Machine-learning estimates, not calculations

| compound | space group | system | method | complex binding energy for (Mg_Hf-Na_Hf)^{-} formed from Mg_Hf^{0} + Na_Hf^{-} (energy released on pairing) [eV] |
|---|---|---|---|---|
| monoclinic HfO2 | P21/c | Mg-Na pair (Mg_Hf–Na_Hf) | surrogate HSE06 | 1.17 |